Ag2CuSi (P21/m, #11) / ML-r²SCAN / plasma frequency 5.77 eV
LiCaGaN2 (P21/c, #14) / ML-r²SCAN / bulk modulus 117 GPa
NdMoO4Br (P-1, #2), interstitial H atom / ML-HSE (remark: further charges may be stable; 4f levels left out) / transition level ε(0/+1) measured from the VBM 1.92 eV
arsenic pentoxide (As2O5) (Pbam, #55) / ML-r²SCAN / hole effective mass mh* 3.4 m0
rubidium tantalate (RbTaO3) (P4mm, #99) / ML-HSEsol / estimated band gap Eg 3.49 eV
amorphous Si88Hf12 oxynitride with 83% N / ML-r²SCAN (remark: a learned potential made the glass) / static k value 9.5
In0.4375Ga0.5625As0.5P0.5/In0.5Ga0.5As0.25P0.3125Sb0.4375 heterojunction (substrate: GaAs(110)) / ML-HSE06 with spin–orbit coupling (remark: this method failed a lab check) / ΔEc (second layer relative to the first layer) -0.13 eV
Ba5Ta2Sb6MoAsSe4 (I-42m, #121), (1 0 0) surface plane / ML-r²SCAN+rVV10 / work function Φ 3.68 eV
Er2PdGa3 (Cm) / ML-r²SCAN (remark: 4f levels left out) / estimated band gap Eg 0.00 eV
K2SrP4O12 (I-4, #82), N-on-O substitution / ML-HSE (remark: further charges may be stable) / transition level ε(-1/0) measured from the VBM 2.70 eV
amorphous ZrO2 with a crystalline BiNbN2 metal gate, with 4.5 interfacial O atoms per nm² / ML-r²SCAN (remark: a learned potential made the glass) / W_sep (unrelaxed) 3.64 J m⁻²
1L-SnSe contacted by Mo(110) / ML-r²SCAN+rVV10 with HSE06 band edges (remark: this method failed a lab check) / φBn 0.70 eV
GaAs0.875Sb0.125/AlP0.5Sb0.5 heterojunction (substrate: InP(001)) / ML-HSE06 with spin–orbit coupling (remark: this method failed a lab check) / ΔEc (second layer relative to the first layer) 0.40 eV
CdAl4As4Se (R3m, #160), Mg-on-Al substitution / ML-r²SCAN with HSE06 band edges (remark: further charges may be stable) / transition level ε(-1/0) measured from the VBM 0.15 eV
Y2Au3Sn (Pmm2) / ML-r²SCAN / bulk modulus 92 GPa
Sn–Ga–Ta–O glass (13 at.% Sn, 13 at.% Ga, 8.2 at.% Ta and 65.9 at.% O) / ML-r²SCAN+rVV10 (remark: a learned potential made the glass) / formation energy E_f -2.18 eV per atom
Sr5Bi2O2 (P4/mmm, #123), O-on-Bi antisite defect / ML-DD-RSH-CAM (remark: further charges may be stable) / transition level ε(0/+1) measured from the VBM 0.94 eV
amorphous Si52Co28B20 oxynitride with 15% N / ML-r²SCAN (remark: a learned potential made the glass) / static k value 5.77
AlAs0.8125Sb0.1875/In0.9375Al0.0625As0.6875Sb0.3125 on GaP(001) / ML-HSE06 with spin–orbit coupling (remark: this method failed a lab check) / ΔEc (second layer relative to the first layer) -0.38 eV
aluminum antimonide (AlSb) (P63mc, #186), Ni-on-Al substitution / ML-r²SCAN+rVV10 with HSE06 band edges (remark: further charges may be stable) / transition level ε(-1/0) measured from the VBM 0.32 eV
amorphous HfO2 with a largely disordered Sr3Nb metal gate, with 7 interfacial O atoms per nm² / ML-r²SCAN (remark: a learned potential made the glass) / W_sep (unrelaxed) 3.01 J m⁻²
InAgS glass (atomic ratio In:Ag:S = 26:7:67) / ML-r²SCAN with HSE06's shift (remark: a learned potential made the glass; this method failed a lab check) / estimated Tauc gap 1.60 eV
FeGaAl2O6 (Fm-3, #202), interstitial Ga diffusion, ion charge: 1, path: the easiest / ML-r²SCAN+U on a learned potential's paths / migration barrier Em 1.30 eV
amorphous HfSiO4 with a crystalline HfW metal gate, with 7 interfacial O atoms per nm² / ML-r²SCAN (remark: a learned potential made the glass; this method failed a lab check) / effective metal work function 4.11 eV
Mn8SiAg14Pt35Rh2 (Pmma) / ML-r²SCAN / estimated band gap Eg 0.00 eV
Sc2Mn3Ir (R-3m, #166), (01-15) surface plane / ML-GGA-PBEsol / work function Φ 3.93 eV
Hf2PdAl2 (P4/mbm, #127) / ML-r²SCAN / plasma frequency 2.46 eV
Si–Nb–O glass (27.3 at.% Si, 5.2 at.% Nb and 67.5 at.% O) / ML-r²SCAN (remark: a learned potential made the glass) / energy of formation -2.90 eV per atom
Ga2Ir5InSi2 (P4/mbm, #127) / ML-r²SCAN / E_form -0.46 eV per atom
Zn–Ge–W–Si–O glass (12.8 at.% Zn, 9.3 at.% Ge, 9.3 at.% W, 3.1 at.% Si and 65.5 at.% O) / ML-r²SCAN with HSE06's shift (remark: a learned potential made the glass; this method failed a lab check) / estimated Tauc gap 4.37 eV
sodium dimolybdate (Na2Mo2O7) (C2/m, #12) / ML-r²SCAN, quasi-harmonic to first order / average linear CTE at 300 K (r2SCAN) 18.4 10⁻⁶/K
TlYSe2 (R-3m, #166), (0001) surface plane / ML-r²SCAN / E_vac − E_VBM 4.22 eV